Neural-network predictions for real and hypothetical materials (not first-principles results).

- V3Fe7B2 (P63/mmc): ML-r2SCAN meta-GGA predicted bandgap energy 0.0 eV
- Nb10Hf2Sr6Te3O44 (Pbca), Sr vacancy (V_{Sr}) diffusion, ion charge: 2, path: the easiest: ML-HSE06 on a learned potential's paths barrier height for migration 1.9 eV